Estimates for ideal, clean interfaces

Fm-3m Rh$_{2}$P(110) with a Fm-3m NiSi$_{2}$(110) overlayer / surrogate r2SCAN+rVV10 / work of separation 3.45 J/m²
Os(0001) in contact with Si-terminated V$_{3}$Si(111) / surrogate r2SCAN+rVV10 (remark: this method has passed no lab check, and failed one on pairs that react) / work of separation 4.77 J/m²
Pm-3m LaPb3(100) on Fd-3m C(110) / surrogate r2SCAN+rVV10 (remark: this method failed a lab check: work of separation) / work of separation 2.92 J/m²
Cu(111) in contact with Ti-terminated Ti$_{5}$Si$_{3}$(0001) / surrogate r2SCAN+rVV10 (remark: this method has passed no lab check, and failed one on pairs that react) / work of separation 2.93 J/m²
I41/amd WB(001) on Fm-3m ScSb(100) / surrogate r2SCAN+rVV10 / work of separation 1.84 J/m²
Fd-3m Si(100) with a Pa-3 PdAs$_{2}$(110) overlayer / surrogate r2SCAN+rVV10 (remark: this method failed a lab check: work of separation) / work of separation 1.9 J/m²
Aea2 Si$_{2}$CN$_{4}$(100) with a Pm-3m Ca$_{3}$SnO(110) overlayer / surrogate r2SCAN+rVV10 / work of separation 1.51 J/m²
Fm-3m Al(110) with a Pm-3m VRh$_{3}$(110) overlayer / surrogate r2SCAN+rVV10 / work of separation 5.48 J/m²